Sr10Ti3Nb6Sn2N16 [R3m, #160]; ML-r2SCAN; shear modulus G: 65 GPa
CsCu7 [R-3m, #166], (20-25) surface; ML-r2SCAN+rVV10; work function φ: 2.9 eV
RbTe3S2 [P-3m1, #164]; ML-r2SCAN+rVV10 (remark: without LO-TO splitting); top zone-centre optical mode: 335 cm⁻¹
ZnO(10-10)/YSb interface; ML-r2SCAN with HSE06 band edges (remark: this method failed a lab check); n-type barrier height: -0.2 eV
Cs3AgSn2O6 [C2/m]; ML-r2SCANh; total (electronic + ionic) dielectric constant: 12
ZrMoGa3 [R-3m, #166], (11-20) surface; ML-r2SCAN; surface energy σ: 1.5 J/m²
cadmium in hexagonal close-packed cobalt at 650 K; ML-r2SCAN; grain-boundary segregation free energy ΔG_seg: -0.6 eV
Ca5Ge2 [C2/c, #15], (100) surface; ML-r2SCAN; work function φ: 2.5 eV
Sr2Ca3Zr20Rh25 [P-43m, #215]; ML-r2SCAN; predicted electronic band gap: 0.0 eV
Sr2Ti2O5 [P4/mmm, #123], pair of Ti_Sr and Sr_Ti antisite defects, charge: 0; ML-r2SCAN+U; energy required to interchange two atoms on nearby lattice sites: 4.2 eV
In24Sn5 [I-43m, #217]; ML-r2SCAN; plasma frequency: 4.7 eV
BaSO4 [Pnma], K on Ba's site; ML-DD-RSH-CAM (remark: further charges may be stable); acceptor ionization energy (0/-): 2.1 eV
AlGaN2(0001)/ScPt interface; ML-r2SCAN with HSE06 band edges (remark: this method failed a lab check); n-type barrier height: 1.7 eV
Se in the Ta matrix (T = 800 K); ML-r2SCAN; grain-boundary segregation free energy ΔG_seg: -1.7 eV
Zr3Y2Ge3 [P63/mcm, #193], (11-22) surface; an ML model of the study of adsorption in HSE06+D4 (starting from r2SCAN's structures); S adsorption energy (HSE06+D4): -3.9 eV
Ba2VFeO6 [P4mm, #99]; ML-r2SCAN, averaged at 300 K, over all directions; mean hole effective mass m_h*: 1.6 m_0
LaAu2CuGa [Pmmn, #59]; ML-r2SCAN; predicted electronic band gap: 0.0 eV
HfOs gate electrode on amorphous Al2O3; ML-r2SCAN (remark: a learned potential made the glass); unrelaxed work of adhesion: 3.3 J/m²
Mo(110)/BaO-ended BaZrO3(001) interface; ML-r2SCAN+rVV10 with HSE06 band edges; n-type barrier height: 1.0 eV
Cs2CaLu3Cu3Te8 [Ibam, #72]; ML-GW (G₀W₀@r2SCAN); predicted electronic band gap: 1.5 eV
Ba2TiIrO6 [C2/m, #12]; ML-r2SCAN (remark: without LO-TO splitting); top zone-centre optical mode: 767 cm⁻¹
melt-quenched amorphous calcium aluminum oxynitride (Ca0.77Al0.23O0.49N0.417); ML-r2SCAN with HSE06's shift (remark: a learned potential made the glass; this method failed a lab check); predicted optical band gap (Tauc): 2.9 eV
MnPt15Se16 [Fmm2], at 300 K; ML-r2SCAN; monoisotopic lattice thermal conductivity: 11 W/m·K
ZnCdCuO3 [C2, #5]; ML-r2SCAN; total (electronic + ionic) dielectric constant: 11